Machine-learning estimates, not calculations

We ran estimated hybrid DFT (HSE06) on the Cu_i–Ta_Sn center in rutile SnO2 in P42/mnm and found that its binding energy (positive if they attract) (Ta_Sn(+1) + Cu_i(+1) → Ta_Sn–Cu_i(+2)) is -0.15 eV.